Surrogate-model predictions

| formula | method | remark | work of separation [J/m^2] |
|---|---|---|---|
| Fd-3m ZrW2(110) on P63/mmc Mg(0001) | ML-r²SCAN+rVV10 | - | 2.88 |
| film of TiIr₃ (100) on RbAu (100) | ML-r²SCAN+rVV10 | this method failed a lab check: work of separation | 1.76 |